Estimates for ideal, clean interfaces

P63/mmc Os(10-11) on P63/mmc ZrNi3(10-11) by ML-estimated r2SCAN+rVV10 → work of interfacial separation 5.36 J/m2